# Learned estimates of DFT results for possibly hypothetical materials (not first-principles results)

With ML-r2SCAN, we obtain for glassy Ge–Al–O–N (27.2 at.% Ge, 12.8 at.% Al, 32.4 at.% O and 27.6 at.% N) (remark: a learned potential made the glass) a static relative permittivity εr of 10.0.
Calculations on amorphous Ba55Al45 oxide with ML-r2SCAN (remark: a learned potential made the glass) yield a static relative permittivity εr of 13.1.
With ML-r2SCAN, we obtain for glassy Ti–B–Al–O (27.6 at.% Ti, 4.1 at.% B, 2.8 at.% Al and 65.5 at.% O) (remark: a learned potential made the glass) a static relative permittivity εr of 24.4.
With ML-r2SCAN, we obtain for amorphous Ge24As12Sb10Te54 (remark: a learned potential made the glass) a static relative permittivity εr of 28.5.
Calculations on glassy La–Al–Hf–O (15.1 at.% La, 11.3 at.% Al, 11.3 at.% Hf and 62.3 at.% O) with ML-r2SCAN (remark: a learned potential made the glass) yield a static relative permittivity εr of 18.6.
Calculations on glassy Si–Hf–B–O (18.7 at.% Si, 11.2 at.% Hf, 4.1 at.% B and 66 at.% O) with ML-r2SCAN (remark: a learned potential made the glass) yield a static relative permittivity εr of 6.84.
With ML-r2SCAN, we obtain for amorphous Hf64H36 at 2.074 g/cm³ (remark: a learned potential made the glass) a static relative permittivity εr of 16.0.
Calculations on glassy La–Hf–Al–O (19.8 at.% La, 9.9 at.% Hf, 8.4 at.% Al and 62 at.% O) with ML-r2SCAN (remark: a learned potential made the glass) yield a static relative permittivity εr of 20.5.
With ML-r2SCAN, we obtain for glassy Ge–La–O–N (38.4 at.% Ge, 1.6 at.% La, 21.6 at.% O and 38.4 at.% N) (remark: a learned potential made the glass) a static relative permittivity εr of 11.2.
Calculations on amorphous As31Ti8Te61 with ML-r2SCAN (remark: a learned potential made the glass) yield a static relative permittivity εr of 26.3.
With ML-r2SCAN, we obtain for glassy Si–B–Ca–Al–O (23.1 at.% Si, 7.2 at.% B, 3.2 at.% Ca, 2.5 at.% Al and 64 at.% O) (remark: a learned potential made the glass) a static relative permittivity εr of 4.70.
Calculations on amorphous Si61Zr32Ni7 oxynitride with 80% N with ML-r2SCAN (remark: a learned potential made the glass) yield a static relative permittivity εr of 14.7.
With ML-r2SCAN, we obtain for glassy YC (atomic ratio Y:C = 41:59, ρ = 2.598 g/cm³) (remark: a learned potential made the glass) a static relative permittivity εr of 17.4.
With ML-r2SCAN, we obtain for glassy Si–Mg–O–N (32.2 at.% Si, 9.1 at.% Mg, 29.4 at.% O and 29.4 at.% N) (remark: a learned potential made the glass) a static relative permittivity εr of 7.7.
Calculations on a-As0.23Te0.23Se0.38S0.16 with ML-r2SCAN (remark: a learned potential made the glass) yield a static relative permittivity εr of 15.0.
With ML-r2SCAN, we obtain for amorphous Ta48Bi43Ti9 oxide (remark: a learned potential made the glass) a static relative permittivity εr of 25.3.